compound; symmetry; method; remark; result
CdAsP; I2_12_12_1; ML-r²SCAN; -; predicted band gap volume deformation potential -0.64 eV
Hf7TiO16(001) surface; P-42m; ML-r²SCAN; -; E − E_VBM of occupied surface states 0.408 eV
Na3TiH7; P4_2/mnm; ML-r²SCAN; -; A_U 0.271
Sr3Ca2Pd2; C2/m; ML-r²SCAN; -; interband contribution to ε_2 at 5 eV 2.65
Y6Zn11Si6Ni3B; P-42m; ML-r²SCAN; -; interband contribution to ε_2 at 1.25 eV 22.6
CaRh6SiP3; P-6m2; ML-r²SCAN; -; elastic stiffness constant C44 84.1 GPa
Na2Sc2SnS6; C2/m; ML-r2SCAN shifted to the HSE06 gap; -; optical constant n at 589 nm 2.60
Ag2SrGeTe2S2; C2; ML-r2SCAN+rVV10; -; vibrational free energy F_vib at T = 600 K -217 meV per atom
ZrPdCaAu; I-4m2; ML-r²SCAN; -; lightness in the CIE L*a*b* color space 74.3
I-42d CuGaS2(101) on F-43m ZnSe(110); -; ML-r2SCAN+rVV10; -; shortest film–substrate distance 2.32 Å
Y3In2Si2; C2/m; ML-r²SCAN; -; electrical resistivity times electron MFP 22.7 ×10⁻¹⁶ Ω m²
InSb/In0.75Al0.25As0.125Sb0.875 on CdTe(001); -; ML-HSE06 with spin–orbit coupling; -; predicted E_g(first layer) 0.093 eV
V3CoTe4Se4; I4mm; ML-r²SCAN; -; volume per atom 23.6 Å³/atom
amorphous P62Si38 at 2.617 g/cm³; -; ML-r2SCAN with HSE06's shift; "a learned potential made the glass; this method failed a lab check"; index of refraction (n) for 633 nm light 3.73
YIr6Si4; P-6m2; ML-r²SCAN; -; absorptive part ε_2 of the interband dielectric function averaged from 800 to 2500 nm 24.5
Er4Cu3Zn; Pmm2; ML-r²SCAN; -; unscreened Drude plasma energy 3.46 eV